Estimates, from a fitted model

For each compound: ML-estimated highest phonon frequency [cm⁻¹]; ML-estimated average volume per atom [Å³ per atom]; ML-estimated Young's modulus [GPa]; ML-estimated formation enthalpy per atom [eV/at.]
Rb2SiBr6, 383 32.3 15.7 -1.47
NdFe3(GaO3)4, 732 10.57 211 -2.22
TaAuC2, 940 12.28 228 -0.05
In0.85Ga0.15As, 241 27.1 75 -0.30
TbMnO4, 799 12.74 146 -2.62
SrAlSnH, 1150 22.6 72 -0.49
ZnCu2GeC6S13, 1213 21.7 23.8 -0.07
ZrSe3S, 405 23.6 50 -1.13
Ba0.2Sr0.8In2Au2, 160 24.2 58 -0.57
Ca4ZrN4, 653 16.76 121 -1.31
Ba3Nb2CuO9, 800 13.63 176 -2.93
orthorhombic KB8 (space group Fddd, No. 70), 1202 10.24 266 -0.12
I2O7, 910 14.39 58 -0.14
hexagonal ReSi4 (space group P6_3/mmc, No. 194), 469 13.93 298 -0.23
Eu2CoO4, 581 13.17 146 -2.80
titanium diphosphide, 445 14.40 238 -0.88